Estimates for ideal, clean interfaces

{"compound": "trigonal Sc2C (01-11)/orthorhombic Nb3B4 (001) junction", "method": "ML-predicted r²SCAN+rVV10", "work of separation [J/m²]": 4.22}
{"compound": "hexagonal Sc5Ge3 (10-10)/hexagonal SrAgP (10-10) junction", "method": "ML-predicted r²SCAN+rVV10", "remark": "this method failed a lab check: work of separation", "work of separation [J/m²]": 1.73}